Estimated by a model fitted to DFT

Task: estimate the estimated r2SCAN result for Hf on the Zn site paired with a Zn vacancy with charge 0 in zinc-blende ZnS.
Answer: diffusion barrier 1.57 eV

Q: What does ML-estimated HSE06 give for a nearest-neighbor pair of the Ga vacancy and a Li_Ga substitution in wurtzite GaN (remark: shallow levels aren't counted)?
A: The E_C − ε(-3/-4) is 0.59 eV.

Task: estimate the surrogate HSE06 result for Se_N bound to a nearest-neighbour N vacancy with charge +2 in AlN [P63mc] (wurtzite).
Answer: hopping barrier for long-range diffusion 4.96 eV

Task: estimate the ML-estimated HSE06 result for a complex of iron substituting for aluminum and titanium replacing an aluminum atom in α-Al2O3.
Answer: energy released by the reaction Fe_Al(-1) + Ti_Al(-1) → Fe_Al–Ti_Al(-2) -0.17 eV

Q: What does ML-predicted HSE06 give for C on Si's site next to N on Si's site in zinc-blende SiGe [F-43m] (an ordered alloy) (remark: shallow levels aren't counted)?
A: The thermodynamic charge transition level (+1/0) from the valence band is 0.27 eV.

Q: What does ML-predicted HSE06 give for Ge on Ga's site next to La on Ga's site in β-Ga2O3 [C2/m]?
A: The binding energy with the Fermi level at the conduction band's bottom is 0.09 eV.

Task: estimate the surrogate HSE06 result for interstitial Fe next to interstitial Li in tetragonal SrTiO3 [I4/mcm].
Answer: complex binding energy for total charge +4 -0.04 eV

Q: What does ML-HSE06 give for Cr migration by the interstitial mechanism in ZrO2 [P42/nmc] (tetragonal, charge 0)?
A: The migration barrier is 1.84 eV.

Q: What does estimated r2SCAN meta-GGA give for vanadium hopping between interstitial positions in rhombohedral YOF [R-3m, rhombohedral] (rhombohedral, q=+2)?
A: The migration barrier is 1.94 eV.

Task: estimate the ML-estimated r2SCAN result for N migration by the interstitial mechanism in YF3 [Pnma] (orthorhombic, charge -1).
Answer: migration barrier 0.72 eV

Task: estimate the ML-HSE06 result for the Cl_O-I_O pair in hexagonal La2O3 (remark: shallow levels aren't counted).
Answer: thermodynamic charge transition level (0/-1) from the valence band 5.04 eV

Task: estimate the surrogate r2SCAN result for He migration by the interstitial mechanism in CdTe [F-43m] (zinc-blende, charge +2).
Answer: long-range migration barrier 0.66 eV

Q: What does ML-HSE06 give for Cu at an interstitial site paired with Mn at a site normally held by Hf at nearest-neighbour distance in HfSiO4 [I41/amd] (remark: shallow levels aren't counted)?
A: The charge transition level (+1/0) below the conduction band minimum is 4.94 eV.

Task: estimate the ML-HSE06 result for a complex of an Ag atom occupying a Hf site and a vacancy on the O site in monoclinic HfO2 [P21/c] (remark: shallow levels aren't counted).
Answer: transition level above valence band (+1/0) 1.24 eV

Task: estimate the ML-HSE06 result for an Ag_Si substitution next to a Sn_Si substitution in c-Si (remark: shallow levels aren't counted).
Answer: ε(0/-1) referenced to the valence band edge 0.77 eV

Task: estimate the surrogate HSE06 result for the first-neighbour pair formed by the Fe-on-In substitution and the Zn-on-Ga substitution in crystalline InGaZnO4, with Ga and Zn ordered in rows.
Answer: binding energy in the neutral charge state 0.3 eV

Q: What does ML-predicted HSE06 give for the I_O-Te_O complex in alpha-quartz GeO2 (remark: shallow levels aren't counted)?
A: The +4/+3 level relative to the VBM is 0.25 eV.

Q: What does ML-r2SCAN give for Sn_Zn with a neighbouring V_Zn in charge state 0 in zinc-blende ZnTe?
A: The diffusion barrier is 1.56 eV.

Task: estimate the ML-estimated HSE06 result for the F interstitial directly beside the Ti_Ga substitutional defect in zinc-blende GaAs (remark: shallow levels aren't counted).
Answer: transition level above valence band (0/-1) 1.05 eV

Task: estimate the ML-HSE06 result for a complex of gallium in place of one oxygen atom and a Nb_Zr substitution in zircon (ZrSiO4).
Answer: energy released by the reaction Ga_O(+3) + Nb_Zr(+1) → Ga_O–Nb_Zr(+4) -0.43 eV

Task: estimate the ML-estimated HSE06 result for a complex of Ge substituting for In and an interstitial N atom at nearest-neighbour separation in cubic In2O3.
Answer: binding energy (positive if they attract) (Fermi level at mid-gap) 0.09 eV

Task: estimate the estimated HSE06 result for the Al_C-Sc_Si complex in 4H-SiC (remark: shallow levels aren't counted).
Answer: ε(+1/0) above the valence band maximum 0.87 eV

Task: estimate the surrogate HSE06 result for zirconium substituting for yttrium next to a potassium atom at an interstitial site in bixbyite Y2O3.
Answer: binding energy associated with Zr_Y(0) + K_i(+1) → Zr_Y–K_i(+1) 0.24 eV

Task: estimate the estimated r2SCAN result for interstitial Hf atoms in the +4 charge state in BAs [F-43m] (zinc-blende).
Answer: migration energy 2.7 eV